These calculated values have been blurred a little, so none is exact.

Next is P replacing Ge or Si at the interface between Ge and the Si(001) substrate (1.69×10¹⁴/cm²), where approximate r²SCAN puts the energy of the substitutional solute deep inside the Ge region, relative to the primary interface site at 0.33 eV.
When interstitial N (N_{i}) diffusion in rutile tin(IV) oxide (+3 charge state) is treated with approximate HSE06, the migration barrier along [0 0 1] is about 0.73 eV.
[approximate HSE06] The binding energy E_b (isolated defects minus complex) for neutral defects for the P_{Si}–Ni_{i} center in elemental silicon (Si) is about -0.07 eV.
The value we adopt for the approximate HSE06 metastable (0/−) level's depth below the conduction band minimum of Mg on Al's site next to a vacancy of O in theta-Al2O3 (C2/m) is about 3.4 eV.
Within the approximate HSE06 approximation, the E_mig within the (-1 0 2) plane for interstitial Sn (Sn_{i}) diffusion in monoclinic hafnium dioxide (+4 charge state) takes the value about 2.88 eV.
The segregation energy E_seg from the Si0.5Ge0.5 interior obtained with approximate r²SCAN for a substitutional Ga impurity (Ge or Si site) at the Si0.5Ge0.5-on-Si(111) interface (1.95×10¹⁴/cm²) (remark: the alloy is an ordered stand-in) is about 0.0 eV.
Applied to Tl in place of Ge or Si at the interface of Ge on Si(111) (1.95×10¹⁴ per cm²), approximate r²SCAN gives the E_seg (from bulk Si) as -0.37 eV.
The short answer is that the approximate r²SCAN vacancy–solute binding energy (positive values indicate attraction) for V_{Mo}-mediated Zr_{Mo} diffusion in molybdenum (Mo) is 0.2 eV.
As for RhSi on Si(110), with segregated Pt (remark: this method failed its lab check), the n-type Schottky barrier height with approximate r2SCAN with HSE06 band edges comes out at 0.90 eV.
Applied to Ga- or In-site Sc at the In0.5Ga0.5As-on-InP(001) interface (1.43×10¹⁴/cm²), approximate r²SCAN gives the partitioning energy (bulk In0.5Ga0.5As minus bulk InP) as 0.3 eV.
Approximate HSE06 | the S_{O}–Sn_{Zn} center in zinc monoxide (ZnO) | binding energy E_b (isolated defects minus complex) for S_{O}^{0} + Sn_{Zn}^{2+} → (S_{O}-Sn_{Zn})^{2+} | about 0.49 eV
The table lists the approximate r²SCAN energy of the lowest-lying structure found with net charge +1 and pair distance 3.73 Å, referenced to the closest pair for the O_{N}–Sc_{Ga} center in gallium mononitride (GaN) as about 0.42 eV.
